Surrogate-model predictions

Q: What does surrogate HSE06 give for one Si atom in place of a host O atom immediately neighbouring substitutional Sc on the Al site in θ-Al2O3?
A: The association energy for Sc_Al(0) + Si_O(+4) → Sc_Al–Si_O(+4) is 0.5 eV.

Q: What does ML-predicted HSE06 give for a nearest-neighbor pair of a N_i interstitial and I substituting for O in monoclinic HfO2 in P21/c?
A: The binding energy (positive if they attract) (I_O(+1) + N_i(-1) → I_O–N_i(0)) is 0.65 eV.

Task: estimate the surrogate HSE06 result for an extra Fe atom between lattice sites adjacent to a single F interstitial in silicon (remark: shallow levels aren't counted).
Answer: transition level above valence band (+1/0) 0.33 eV

Q: What does ML-HSE06 give for interstitial Na as a nearest neighbour of H at an interstitial site in β-Ga2O3?
A: The equilibrium binding energy at mid-gap is -0.22 eV.

Q: What does ML-estimated HSE give for Mg incorporated on the C sublattice paired with vanadium incorporated on the Si sublattice in 4H-silicon carbide?
A: The binding energy for neutral pair from neutral constituents (positive if bound) is 1.84 eV.

Q: What does estimated HSE06 give for the As_O-F_O complex in baddeleyite (ZrO2)?
A: The binding energy of the pair in charge state -1 is 0.39 eV.

Task: estimate the ML-predicted HSE06 result for the As_Hf substitutional defect immediately neighbouring Ti occupying one Hf site in HfZrO4 in Pc (an ordered alloy).
Answer: binding energy for As_Hf(+1) + Ti_Hf(0) → As_Hf–Ti_Hf(+1) 0.3 eV

Task: estimate the surrogate HSE06 result for the nearest-neighbour pair of Ga at a site normally held by Al and substitutional Sn on the Al site in wurtzite AlN in P63mc.
Answer: binding energy of the complex formed via Ga_Al(0) + Sn_Al(+1) → Ga_Al–Sn_Al(+1) 0 eV

Task: estimate the surrogate HSE06 result for a complex of substitutional Hf on the Ga sublattice and a Co atom at an interstitial site in wurtzite GaN in P63mc.
Answer: complex binding energy, Hf_Ga(+1) + Co_i(+1) + 2 e⁻ → Hf_Ga–Co_i(0) -0.15 eV

Task: estimate the ML-predicted HSE06 result for Li on Zn's site next to interstitial Cr in InGaZnO4 in P2/m (an ordered alloy).
Answer: fixed-charge binding energy (q = +1) 1.38 eV